These calculated values have been blurred a little, so none is exact

Si-I, Sb_Si-V_Si complex
functional: approximate HSE06
binding energy for all-neutral constituents: 1.82 eV

diamond (C), one S atom in place of a host C atom in the first coordination shell of one As atom in place of a host C atom
functional: approximate HSE06
remark: As_C–S_C(+1) has rearranged away from the named sites; the host may rearrange around As_C–S_C(+1); As_C–S_C(0) has rearranged away from the named sites; the host may rearrange around As_C–S_C(0)
+1/0 level, VBM-referenced: 2.08 eV

bixbyite Y2O3, nearest-neighbour configuration of the O vacancy and the O monovacancy
functional: approximate HSE06
binding energy of the complex formed via v_O(-1) + v_O(0) → v_O–v_O(-1): -0.42 eV

4H-SiC (P63mc), Al on Si's site next to a vacancy of Si
functional: approximate HSE06
remark: Al_Si–v_Si can rearrange into a lower defect; v_Si can rearrange into a lower defect
energy lowering upon pairing, Al_Si(-1) + v_Si(-2) → Al_Si–v_Si(-3): -1 eV

HfZrO4 (Pc), single O interstitial as a nearest neighbour of interstitial O, an ordered alloy
functional: approximate HSE06
position of the +2/0 level above the VBM: 0.96 eV

sapphire (Al2O3), nearest-neighbor pair of N at an O site and substitutional F on the O sublattice
functional: approximate HSE06
ε(0/-2) above the valence band maximum: 7.8 eV

SiGe, ordered as zinc blende (the real alloy is random), H_i interstitial beside phosphorus in place of one silicon atom
functional: approximate HSE06
remark: P_Si(+1) can rearrange into a lower defect
neutral binding energy: 1.02 eV

InGaZnO4 (P2/m), vacancy on the In site beside an Al_Ga substitution, an ordered alloy
functional: approximate HSE06
remark: Al_Ga–v_In can rearrange into a lower defect
binding energy associated with Al_Ga(0) + v_In(-3) → Al_Ga–v_In(-3): -0.36 eV

bixbyite In2O3, nearest-neighbor pair of Sn at an In site and Mg in place of one In atom
functional: approximate HSE06
binding energy when E_F lies at mid-gap: -0.03 eV

InP (F-43m), Ag migration by the interstitial mechanism, zinc-blende, charge +1
functional: approximate r2SCAN
energy barrier for diffusion (excluding formation) (in all three dimensions): 1.44 eV

monoclinic ZrO2 (P21/c), nearest-neighbor pair of a vacant O site and F at an O site
functional: approximate HSE06
thermodynamic charge transition level (+3/+2) from the valence band: 3.56 eV

zinc-blende ZnSe (F-43m), Li at a Zn site paired with N on the Se site
functional: approximate HSE06
binding energy with the Fermi level at mid-gap: -0.37 eV